Output of a DFT surrogate for real and hypothetical materials (not calculations)

Q: What does ML-r2SCAN+rVV10 give for Hf₃Zn₂S₈ (Cmmm) (temp. 300 K)?
A: The median lifetime (heat carriers) is 47 ps.

Q: What does ML-r2SCAN+rVV10 give for RbLaS2 (R-3m) (at 300 K)?
A: The median lifetime (heat carriers) is 11 ps.

Task: estimate the ML-r2SCAN result for NbAmSr₂O₆ (P2₁/c) (temp. 300 K).
Answer: median lifetime (heat carriers) 7 ps

Q: What does ML-r2SCAN give for AlYS₃ (Pnma) (temp. 300 K)?
A: The median lifetime (heat carriers) is 5 ps.

Q: What does ML-r2SCAN give for NaAlGeO4 (P4/mbm) (at 300 K)?
A: The median lifetime (heat carriers) is 6 ps.

Q: What does ML-r2SCAN give for Ba₇Cl₂F₁₂ (P-6) (temp. 300 K)?
A: The median lifetime (heat carriers) is 6 ps.

Q: What does ML-r2SCAN+rVV10 give for Te₂PdO₆ (C2/m) (temp. 300 K)?
A: The median lifetime (heat carriers) is 14 ps.

Q: What does ML-r2SCAN+U give for NaVAgP2O8 (P1) (at 300 K)?
A: The median lifetime (heat carriers) is 2.2 ps.

Q: What does ML-r2SCAN+U give for CoZnCa₁₄O₁₆ (P4/mmm) (temp. 300 K)?
A: The median lifetime (heat carriers) is 15 ps.

Q: What does ML-r2SCAN give for UGa₃O₆Cl₃ (P6₃/m) (temp. 300 K)?
A: The median lifetime (heat carriers) is 6 ps.

Q: What does ML-r2SCAN give for CaNb2O3(PO4)2 (C2/c) (at 300 K)?
A: The median lifetime (heat carriers) is 4.1 ps.

Task: estimate the ML-r2SCAN result for Ag₄TiCeP₄ (P4₃2₁2) (temp. 300 K).
Answer: median lifetime (heat carriers) 14 ps